Estimated by a model fitted to DFT

## hexagonal VP(10-10) on a β-ZrMo2O8(11-1) substrate
ML-estimated r2SCAN+rVV10 results
remark: this method failed a lab check: work of separation
work of separation per unit area: 0.94 J m-2

## D03 LaMg3(111) on a cubic HfW2(111) substrate
ML-estimated r2SCAN+rVV10 results
work of separation per unit area: 3.95 J m-2

## Pb(111) bonded to AlN(11−20)
ML-estimated r2SCAN+rVV10 results
remark: this method failed its lab check
interface separation energy: 0.68 J m-2

## I4/mcm Ir3Si(101) on R-3c LaAlO3(10-11)
ML-estimated r2SCAN+rVV10 results
remark: this method failed a lab check: work of separation
work of separation per unit area: 1.39 J m-2

## Pnma Ni2Ge(100) on Im-3m Cr(110)
ML-estimated r2SCAN+rVV10 results
work of separation per unit area: 3.8 J m-2

## tetragonal CuAl2(110) on a cubic YPt3(111) substrate
ML-estimated r2SCAN+rVV10 results
work of separation per unit area: 3.54 J m-2

## P63/mmc Zr(10-10) on P42/mnm RuO2(101)
ML-estimated r2SCAN+rVV10 results
work of separation per unit area: 6.45 J m-2

## monoclinic TaSb2(001) on an α-Cr2O3(01-12) substrate
ML-estimated r2SCAN+rVV10 results
remark: this method failed a lab check: work of separation
work of separation per unit area: 2.84 J m-2

## cubic TiW(100) [bcc (100)] on a cubic TbHg(100) substrate
ML-estimated r2SCAN+rVV10 results
work of separation per unit area: 2.98 J m-2

## pyrite-type PtAs2(110) on a cubic Ca3BiN(110) substrate
ML-estimated r2SCAN+rVV10 results
work of separation per unit area: 1.15 J m-2

## Fd-3m Ge(111) on Fm-3m K2Se(111)
ML-estimated r2SCAN+rVV10 results
work of separation per unit area: 0.44 J m-2

## Cd(0001) on Al2O3(01−12) (corundum structure)
ML-estimated r2SCAN+rVV10 results
remark: this method failed a lab check: a work of adhesion's change between two substrates
interface separation energy: 0.56 J m-2

## hexagonal NbN(10-10) on a cubic Fe(110) substrate
ML-estimated r2SCAN+rVV10 results
work of separation per unit area: 3.4 J m-2

## orthorhombic Cu2GeTe3(010) on a hexagonal InGaO3(0001) substrate
ML-estimated r2SCAN+rVV10 results
remark: this method failed a lab check: work of separation
work of separation per unit area: 0.75 J m-2

## I4/mcm Pt3Ge(112) on Fm-3m Cu(111)
ML-estimated r2SCAN+rVV10 results
work of separation per unit area: 3.21 J m-2

## tetragonal Pt3Ge(112) on a tetragonal SnO2(100) substrate
ML-estimated r2SCAN+rVV10 results
remark: this method failed a lab check: work of separation
work of separation per unit area: 1.31 J m-2

## P4/mmm CoPt(100) on Pm-3m PrHg(111)
ML-estimated r2SCAN+rVV10 results
work of separation per unit area: 3.75 J m-2

## Pm-3m AuZn(111) on Fm-3m CdF2(111)
ML-estimated r2SCAN+rVV10 results
remark: this method failed a lab check: work of separation
work of separation per unit area: 0.76 J m-2

## P42/mnm MoO2(100) on Pnma Ca2Sn(100)
ML-estimated r2SCAN+rVV10 results
remark: this method failed a lab check: work of separation
work of separation per unit area: 1.57 J m-2

## C15 PrMg2(110) on a TaN(10-10) [P-6m2] substrate
ML-estimated r2SCAN+rVV10 results
work of separation per unit area: 2.52 J m-2

## Im-3m Mo(110) on P6/mmm YB2(10-11)
ML-estimated r2SCAN+rVV10 results
work of separation per unit area: 3.53 J m-2

## Ga(010) bonded to C54-type TiSi2(111)
ML-estimated r2SCAN+rVV10 results
remark: this method has passed no lab check, and failed one on pairs that react
interface separation energy: 1.63 J m-2

## cubic MgPd(100) on a trigonal BaMg2As2(10-11) substrate
ML-estimated r2SCAN+rVV10 results
remark: this method failed a lab check: work of separation
work of separation per unit area: 1.55 J m-2

## hexagonal Pd2Si(11-21) on a tetragonal FePt(101) substrate
ML-estimated r2SCAN+rVV10 results
work of separation per unit area: 3.38 J m-2

## hexagonal La(0001) on a SiO2(101) [I-42d] substrate
ML-estimated r2SCAN+rVV10 results
remark: this method failed a lab check: work of separation
work of separation per unit area: 2.71 J m-2

## P42/mnm RuO2(110) on Im-3m Ta(110)
ML-estimated r2SCAN+rVV10 results
work of separation per unit area: 4.96 J m-2

## orthorhombic PdSi(011) on a hexagonal WC(10-10) substrate
ML-estimated r2SCAN+rVV10 results
work of separation per unit area: 2.5 J m-2

## P63/mmc CuS(0001) on Fm-3m Pt(100)
ML-estimated r2SCAN+rVV10 results
work of separation per unit area: 2.28 J m-2

## Cr(110) on Mg-ended KMgF3(001) (cubic perovskite structure)
ML-estimated r2SCAN+rVV10 results
remark: this method failed a lab check: a work of adhesion's change between two substrates
interface separation energy: 0.6 J m-2

## fcc Rh(100) on a L12 NbIr3(110) substrate
ML-estimated r2SCAN+rVV10 results
work of separation per unit area: 5.65 J m-2

## tetragonal Ni3P(100) on a cubic YZn(111) substrate
ML-estimated r2SCAN+rVV10 results
work of separation per unit area: 3.38 J m-2

## cubic LuRh2(110) on a rhombohedral LaSb5O12(10-14) substrate
ML-estimated r2SCAN+rVV10 results
remark: this method failed a lab check: work of separation
work of separation per unit area: 3.57 J m-2